{"formula": "monolayer phosphorene contacted by TaN (110)", "xc": "ML-r2SCAN+rVV10 with HSE06 band edges", "remark": "this method failed a lab check", "electron barrier [eV]": 0.6}
{"formula": "monolayer HfS₂ contacted by Mo (100)", "xc": "ML-r2SCAN+rVV10 with HSE06 band edges", "remark": "this method failed a lab check", "electron barrier [eV]": 0.4}